{"formula": "Y2OS2", "sg": "P21/c", "xc": "ML-DFT (r2SCAN)", "elastic tensor component C44 [GPa]": 51.8}
{"formula": "Fe₄Ti₅Zn", "sg": "I4̄2m", "xc": "ML-DFT (r2SCAN)", "elastic tensor component C44 [GPa]": 66.9}
{"formula": "As₄Ca₄Mn", "sg": "P1̄", "xc": "ML-r2SCAN+rVV10", "elastic tensor component C44 [GPa]": 23.3}
{"formula": "Ge₃Pt₃Tb₇Zr₇", "sg": "Pmm2", "xc": "ML-DFT (r2SCAN)", "elastic tensor component C44 [GPa]": 42.5}
{"formula": "Bi3Pd", "sg": "Pmm2", "xc": "ML-r2SCAN+rVV10", "elastic tensor component C44 [GPa]": 13.0}
{"formula": "ScTi2O4N", "sg": "Cmcm", "xc": "ML-DFT (r2SCAN)", "elastic tensor component C44 [GPa]": 71.3}
{"formula": "Bi₅Ca₈Te", "sg": "I4̄", "xc": "ML-r2SCAN+rVV10", "elastic tensor component C44 [GPa]": 16.2}
{"formula": "BNi₃PtSc", "sg": "P6/mmm", "xc": "ML-DFT (r2SCAN)", "elastic tensor component C44 [GPa]": 69.3}
{"formula": "CoIrZr₄", "sg": "I422", "xc": "ML-DFT (r2SCAN)", "elastic tensor component C44 [GPa]": 30.7}
{"formula": "AlSe₂Sn", "sg": "I4/mcm", "xc": "ML-r2SCAN+rVV10", "elastic tensor component C44 [GPa]": 12.2}
{"formula": "P₄Pd₈Sr", "sg": "I4/m", "xc": "ML-DFT (r2SCAN)", "elastic tensor component C44 [GPa]": 33.5}
{"formula": "AuCa₂Pd₁₆", "sg": "R3m", "xc": "ML-DFT (r2SCAN)", "elastic tensor component C44 [GPa]": 42.5}
{"formula": "TiRh2Sb", "sg": "Ama2", "xc": "ML-DFT (r2SCAN)", "elastic tensor component C44 [GPa]": 54.1}
{"formula": "BaCa₄Rh", "sg": "C2/m", "xc": "ML-DFT (r2SCAN)", "elastic tensor component C44 [GPa]": 10.0}
{"formula": "GaIrMgPt", "sg": "Amm2", "xc": "ML-DFT (r2SCAN)", "elastic tensor component C44 [GPa]": 75.6}
{"formula": "BaCa₂F₈Zn", "sg": "P2/m", "xc": "ML-r2SCAN+U", "elastic tensor component C44 [GPa]": 23.8}